Crystal & Method & Remark & Work per unit area to separate the interface into two free surfaces [J m-2] \\
\hline
film of cubic GaAs (110) on cubic Mo$_{3}$Ga (100) & ML-r²SCAN+rVV10 & this method failed a lab check & 2.5 \\
R-3m TlBiTe2(01-12) on C2/c CaAl4O7(100) & ML-r²SCAN+rVV10 & this method failed a lab check & 0.4 \\
film of C11b TaNi$_{2}$ (110) on chalcopyrite CuAlTe$_{2}$ (110) & ML-r²SCAN+rVV10 & this method failed a lab check & 2.0 \\
film of cubic YSe (100) on cubic BaZrO$_{3}$ (100) & ML-r²SCAN+rVV10 & this method failed a lab check & 1.2 \\
film of face-centered cubic Ag (100) on cubic HgF$_{2}$ (110) & ML-r²SCAN+rVV10 & this method failed a lab check & 1.5 \\
film of rutile-type IrO$_{2}$ (100) on α-W (100) & ML-r²SCAN+rVV10 & this method failed a lab check & 5.8 \\
P63mc AlN(11-20) on F-43m GaP(100), fit 3 & ML-r²SCAN+rVV10 & this method failed a lab check & 1.7 \\
film of cubic TiIr$_{3}$ (100) on cubic Laves phase YRh$_{2}$ (100) & ML-r²SCAN+rVV10 & this method failed a lab check & 4.7 \\
film of rhombohedral PdCoO$_{2}$ (0001) on cubic CsPbF$_{3}$ (100) & ML-r²SCAN+rVV10 & this method failed a lab check & 1.3 \\
film of orthorhombic Zr$_{3}$AlN (001) on cubic InSb (110) & ML-r²SCAN+rVV10 & this method failed a lab check & 1.9 \\
I-42d MgGeP2(001) on Fm-3m SnTe(100) & ML-r²SCAN+rVV10 & this method failed a lab check & 0.9 \\
Pm-3m ScPt3(110) on Pca21 Bi2MoO6(100) & ML-r²SCAN+rVV10 & this method failed a lab check & 1.8 \\
film of B3 BeTe (111)B on orthorhombic OsAs$_{2}$ (001) & ML-r²SCAN+rVV10 & this method failed a lab check & 1.6 \\
Fddd Ag2SeO4(011) on Fm-3m TiN(100) & ML-r²SCAN+rVV10 & this method failed a lab check & 1.9 \\
film of α-Th (100) on H-phase Ti$_{2}$AlN (0001) & ML-r²SCAN+rVV10 & this method failed a lab check & 3.2 \\
film of H-phase Ti$_{2}$AlN (0001) on cubic BaSnO$_{3}$ (110) & ML-r²SCAN+rVV10 & this method failed a lab check & 4.4 \\